{"formula": "Mg2Ni7", "sg": "P63/mmc", "xc": "ML-DFT (r2SCAN)", "energy of formation [eV per atom]": -0.07}
{"formula": "Al3LaO7Sr", "sg": "Cmm2", "case": "absolute temperature 300 K", "xc": "ML-DFT (r2SCAN)", "isotopically pure lattice thermal conductivity [W/(m K)]": 3.11}
{"formula": "junction between In0.125Al0.6875Ga0.1875P and Al0.875Ga0.125As0.25Sb0.75 on a (001) GaAs substrate", "xc": "ML-HSE06 with spin–orbit coupling", "remark": "this method failed a lab check", "electron barrier from the first layer into the second [eV]": 0.12}
{"formula": "P6Sb4Si3Sr6Y2", "sg": "P21", "xc": "ML-DFT (r2SCAN)", "estimated band gap [eV]": 0.68}
{"formula": "Cu3O11TeW2", "sg": "Pm", "xc": "ML-r2SCAN+U+rVV10", "energy of formation [eV per atom]": -1.50}
{"formula": "Ag2CdSSe3Si", "sg": "Cm", "case": "sulfur-site fluorine (F_S), in the growth environment that most promotes this defect", "xc": "ML-r2SCAN+rVV10 with HSE06 band edges", "remark": "further charges may be stable", "formation energy with Fermi level in mid gap [eV]": 1.23}
{"formula": "NaRhF5", "sg": "P3", "xc": "ML-PBEsol+U", "static permittivity": 5.36}
{"formula": "NaO8S2Y", "sg": "P21/m", "xc": "ML-hybrid DFT (HSE06)", "estimated band gap [eV]": 7.56}
{"formula": "Y-Sr-La-O glass (cation ratio Y:Sr:La = 74:13:13)", "xc": "ML-r2SCAN with HSE06's shift", "remark": "a learned potential made the glass; this method failed a lab check", "estimated Tauc gap [eV]": 5.03}
{"formula": "In6MgSn5", "sg": "Cmmm", "case": "neutral missing tin atom (v_Sn), Sn-rich", "xc": "ML-DFT (r2SCAN)", "defect formation energy [eV]": 0.05}
{"formula": "cubic ScSe (100)/tetragonal AlInP2 (100) [zincblende (110)]", "xc": "ML-r2SCAN+rVV10 with HSE06 band edges", "remark": "this method failed a lab check", "electron barrier [eV]": 1.00}
{"formula": "La2Eu2Zn4Co11", "sg": "Pm", "xc": "ML-DFT (r2SCAN)", "energy of formation [eV per atom]": -0.07}
{"formula": "Sc2MgHfAs4", "sg": "I4/mmm", "case": "(112) surface", "xc": "ML-r2SCAN+rVV10", "work function [eV]": 4.44}
{"formula": "F12GePb3Sn", "sg": "C2", "case": "absolute temperature 300 K", "xc": "ML-DFT (r2SCAN)", "isotopically pure lattice thermal conductivity [W/(m K)]": 0.60}
{"formula": "orthorhombic Pd2B (110) on orthorhombic Sb2S3 (101)", "xc": "ML-r2SCAN+rVV10", "remark": "this method failed a lab check", "work of separation [J/m²]": 1.13}
{"formula": "Al6La5Y", "sg": "Immm", "xc": "ML-DFT (r2SCAN)", "shear modulus [GPa]": 29.7}
{"formula": "Si-Mg-Sc-O glass (cation ratio Si:Mg:Sc = 50:29:21)", "xc": "ML-hybrid DFT (HSE06)", "remark": "a learned potential made the glass", "estimated gap with tail states [eV]": 5.57}
{"formula": "Ti-Sr-Si-O glass (cation ratio Ti:Sr:Si = 77:17:6)", "xc": "ML-DFT (r2SCAN)", "remark": "a learned potential made the glass", "estimated gap with tail states [eV]": 3.02}
{"formula": "Os(0001) on N-ended Ta2N(0001) (ε-Fe2N structure)", "xc": "ML-r2SCAN+rVV10", "remark": "this method failed a lab check", "work of separation [J/m²]": 2.97}
{"formula": "NaCu3Ga4O12", "sg": "Im-3", "case": "neutral O vacancy, O-rich", "xc": "ML-DFT (r2SCAN)", "defect formation energy [eV]": 0.82}
{"formula": "Te-P-Ge-Hf glass (23 at.% P, 21 at.% Ge and 8 at.% Hf, balance Te)", "xc": "ML-r2SCAN+rVV10", "remark": "a learned potential made the glass", "Young's modulus [GPa]": 28.6}
{"formula": "Rh5W3", "sg": "Amm2", "xc": "ML-DFT (r2SCAN)", "estimated band gap [eV]": 0.00}
{"formula": "Ca2Ga2Sn", "sg": "Cmcm", "xc": "ML-DFT (r2SCAN)", "bulk modulus [GPa]": 45.8}
{"formula": "amorphous Cu60Al30Zr10 oxynitride with 9% N", "xc": "ML-r2SCAN with HSE06's shift", "remark": "a learned potential made the glass; this method failed a lab check", "estimated Tauc gap [eV]": 3.56}
{"formula": "spinel In2MgS4", "case": "hydrogen at an interstitial site (H_i), in the growth environment that most promotes this defect", "xc": "ML-r2SCAN with HSE06 band edges", "remark": "further charges may be stable", "formation energy with Fermi level in mid gap [eV]": 1.15}
{"formula": "Hf-Zn-Sn-O glass (cation ratio Hf:Zn:Sn = 78:15:7)", "xc": "ML-r2SCAN+rVV10", "remark": "a learned potential made the glass", "formation energy [eV/atom]": -3.34}
{"formula": "CoMgS2", "sg": "I-42d", "case": "neutral missing sulfur atom (v_S), S-rich", "xc": "ML-DFT (r2SCAN)", "defect formation energy [eV]": 4.26}
{"formula": "junction between SrZrO3 and PbTi0.75Hf0.25O3 on a (001) Ba0.5Sr0.5HfO3 substrate", "xc": "an ML model of a dielectric-dependent hybrid with spin–orbit coupling", "remark": "this method failed a lab check", "electron barrier from the first layer into the second [eV]": -2.02}
{"formula": "As3GeSi2", "sg": "C2/m", "case": "arsenic-site tellurium (Te_As)", "xc": "ML-hybrid DFT (HSE06)", "remark": "further charges may be stable", "transition level above valence band (+1/0) [eV]": 1.17}
{"formula": "Sn-Ta-Ba-In-O glass (cation ratio Sn:Ta:Ba:In = 55:31:7:7)", "xc": "ML-DFT (r2SCAN)", "remark": "a learned potential made the glass", "static dielectric constant": 15.5}
{"formula": "FeAl–CdSe (0001) interface", "xc": "ML-DFT (r2SCAN)", "interface energy [J/m²]": 0.46}
{"formula": "Sr2Ag3Sn6", "sg": "P-62m", "case": "neutral Sn vacancy, Sn-rich", "xc": "ML-DFT (r2SCAN)", "defect formation energy [eV]": 0.35}